Surrogate-model predictions

When Sn_C + V_C complex carrying total charge 0 in SiC (3C) is calculated with ML-predicted r2SCAN, the kinetic barrier to long-range diffusion is 6.04 eV.